β-Al0.75Ga1.25O3/β-Al1.5In0.5O3 on β-Al0.75In0.25GaO3(−201)
functional: an ML model of a dielectric-dependent hybrid with spin–orbit coupling
remark: this method failed a lab check
hole barrier from the first layer into the second: -0.1 eV

KTa0.5Nb0.5O3/SrSnO3 heterostructure, strained to K0.5Ag0.5NbO3 (001)
functional: an ML model of a dielectric-dependent hybrid with spin–orbit coupling
remark: this method failed a lab check
hole barrier from the first layer into the second: 0.6 eV

SrZr0.25Sn0.75O3/BaTiO3 on Ba0.5Ca0.5Hf0.75Ge0.25O3(001)
functional: an ML model of a dielectric-dependent hybrid with spin–orbit coupling
remark: this method failed a lab check
hole barrier from the first layer into the second: -1.0 eV

LaInO3/BaSnO3 heterostructure, strained to KTaO3 (001)
functional: an ML model of a dielectric-dependent hybrid with spin–orbit coupling
remark: this method failed a lab check
hole barrier from the first layer into the second: 0.8 eV

SrZrO3/Sr0.5Pb0.5Zr0.25Hf0.75O3 heterostructure, strained to PbHfO3 (001)
functional: an ML model of a dielectric-dependent hybrid with spin–orbit coupling
remark: this method failed a lab check
hole barrier from the first layer into the second: -1.2 eV

β-Al0.25In0.25Ga1.5O3/β-In0.25Ga1.75O3 on β-Al0.5Ga1.5O3(−201)
functional: an ML model of a dielectric-dependent hybrid with spin–orbit coupling
remark: this method failed a lab check
hole barrier from the first layer into the second: 0.0 eV

β-Al1.25In0.5Ga0.25O3/β-Al0.75In0.5Ga0.75O3 on β-Al0.5Ga1.5O3(001)
functional: an ML model of a dielectric-dependent hybrid with spin–orbit coupling
remark: this method failed a lab check
hole barrier from the first layer into the second: -0.2 eV

β-Al0.75In0.25GaO3/β-Al0.75Ga1.25O3 on β-Al0.75Ga1.25O3(001)
functional: an ML model of a dielectric-dependent hybrid with spin–orbit coupling
remark: this method failed a lab check
hole barrier from the first layer into the second: 0.1 eV

β-(Al0.75In0.25)2O3/β-(Al0.375Ga0.625)2O3 heterostructure, strained to β-Al0.25In0.25Ga1.5O3 (−201)
functional: an ML model of a dielectric-dependent hybrid with spin–orbit coupling
remark: this method failed a lab check
hole barrier from the first layer into the second: 0.0 eV

KNbSe3/Sr0.5Pb0.5SnO3 heterostructure, strained to Sr0.5Pb0.5SnO3 (001)
functional: an ML model of a dielectric-dependent hybrid with spin–orbit coupling
remark: this method failed a lab check
hole barrier from the first layer into the second: -0.2 eV

LaScO3/Ba0.5Ca0.5SnO3 on SrTiO3(001)
functional: an ML model of a dielectric-dependent hybrid with spin–orbit coupling
remark: this method failed a lab check
hole barrier from the first layer into the second: 0.9 eV

K0.5Na0.5TaO3/KSbO3 heterostructure, strained to Sr0.5Pb0.5Zr0.25Sn0.75O3 (001)
functional: an ML model of a dielectric-dependent hybrid with spin–orbit coupling
remark: this method failed a lab check
hole barrier from the first layer into the second: 0.1 eV

BaTiO3/PbTiO3 heterostructure, strained to GdScO3 (001)
functional: an ML model of a dielectric-dependent hybrid with spin–orbit coupling
remark: this method failed a lab check
hole barrier from the first layer into the second: -0.9 eV

PbHf0.75Ge0.25O3/KTa0.75Nb0.25O3 on SrZrO3(001)
functional: an ML model of a dielectric-dependent hybrid with spin–orbit coupling
remark: this method failed a lab check
hole barrier from the first layer into the second: 0.6 eV

LaAl0.75Lu0.25O3/PbTiO3 heterostructure, strained to SrTiO3 (001)
functional: an ML model of a dielectric-dependent hybrid with spin–orbit coupling
remark: this method failed a lab check
hole barrier from the first layer into the second: -1.0 eV

SrTiO3/NaTaO3 on SrTiO3(001)
functional: an ML model of a dielectric-dependent hybrid with spin–orbit coupling
remark: this method failed a lab check
hole barrier from the first layer into the second: 0.6 eV

β-(In0.25Ga0.75)2O3/β-Al1.25In0.25Ga0.5O3 heterostructure, strained to β-AlIn0.25Ga0.75O3 (001)
functional: an ML model of a dielectric-dependent hybrid with spin–orbit coupling
remark: this method failed a lab check
hole barrier from the first layer into the second: 0.4 eV

LaLuO3/SrSnO3 heterostructure, strained to BaSn0.25Ti0.75O3 (001)
functional: an ML model of a dielectric-dependent hybrid with spin–orbit coupling
remark: this method failed a lab check
hole barrier from the first layer into the second: 1.1 eV

β-Al0.25In0.25Ga1.5O3/β-(Al0.625Ga0.375)2O3 heterostructure, strained to β-Al1.25In0.5Ga0.25O3 (−201)
functional: an ML model of a dielectric-dependent hybrid with spin–orbit coupling
remark: this method failed a lab check
hole barrier from the first layer into the second: 0.4 eV

β-(Al0.375Ga0.625)2O3/β-Al0.25In0.25Ga1.5O3 heterostructure, strained to β-Al0.25Ga1.75O3 (001)
functional: an ML model of a dielectric-dependent hybrid with spin–orbit coupling
remark: this method failed a lab check
hole barrier from the first layer into the second: -0.1 eV

BiScO3/SrZr0.75Hf0.25O3 on SrZr0.25Sn0.75O3(001)
functional: an ML model of a dielectric-dependent hybrid with spin–orbit coupling
remark: this method failed a lab check
hole barrier from the first layer into the second: 1.2 eV

BaHf0.5Ge0.5O3/NaSbO3 heterostructure, strained to Ba0.5Pb0.5TiO3 (001)
functional: an ML model of a dielectric-dependent hybrid with spin–orbit coupling
remark: this method failed a lab check
hole barrier from the first layer into the second: 0.4 eV

CaHfO3/LaAl0.25Sc0.75O3 heterostructure, strained to La0.5Y0.5Al0.25Lu0.75O3 (001)
functional: an ML model of a dielectric-dependent hybrid with spin–orbit coupling
remark: this method failed a lab check
hole barrier from the first layer into the second: -0.5 eV

CaSnO3/K0.5Ag0.5SbO3 heterostructure, strained to PbZr0.25Ti0.75O3 (001)
functional: an ML model of a dielectric-dependent hybrid with spin–orbit coupling
remark: this method failed a lab check
hole barrier from the first layer into the second: -1.2 eV

KTaO3/CaTi0.75Ge0.25O3 heterostructure, strained to Ca0.5Pb0.5Zr0.5Ge0.5O3 (001)
functional: an ML model of a dielectric-dependent hybrid with spin–orbit coupling
remark: this method failed a lab check
hole barrier from the first layer into the second: -0.1 eV

β-Al0.5In0.5GaO3/β-(Al0.75In0.25)2O3 heterostructure, strained to β-Ga2O3 (001)
functional: an ML model of a dielectric-dependent hybrid with spin–orbit coupling
remark: this method failed a lab check
hole barrier from the first layer into the second: 0.5 eV

BiGaO3/SrZr0.25Hf0.75O3 on SrZrO3(001)
functional: an ML model of a dielectric-dependent hybrid with spin–orbit coupling
remark: this method failed a lab check
hole barrier from the first layer into the second: 1.3 eV

β-Ga2O3/β-AlGaO3 heterostructure, strained to β-Al1.5In0.25Ga0.25O3 (001)
functional: an ML model of a dielectric-dependent hybrid with spin–orbit coupling
remark: this method failed a lab check
hole barrier from the first layer into the second: 0.1 eV

β-AlGaO3/β-(Al0.75Ga0.25)2O3 heterostructure, strained to β-Ga2O3 (001)
functional: an ML model of a dielectric-dependent hybrid with spin–orbit coupling
remark: this method failed a lab check
hole barrier from the first layer into the second: 0.2 eV

BiAl0.75Sc0.25O3/PbSn0.5Ti0.5O3 heterostructure, strained to K0.5Na0.5NbO3 (001)
functional: an ML model of a dielectric-dependent hybrid with spin–orbit coupling
remark: this method failed a lab check
hole barrier from the first layer into the second: -0.2 eV

AgNbO3/Ba0.5Sr0.5Sn0.75Ge0.25O3 on SrSnO3(001)
functional: an ML model of a dielectric-dependent hybrid with spin–orbit coupling
remark: this method failed a lab check
hole barrier from the first layer into the second: 1.0 eV

KTaO3/KNb0.5Sb0.5O3 heterostructure, strained to Ba0.5Pb0.5TiO3 (001)
functional: an ML model of a dielectric-dependent hybrid with spin–orbit coupling
remark: this method failed a lab check
hole barrier from the first layer into the second: 0.2 eV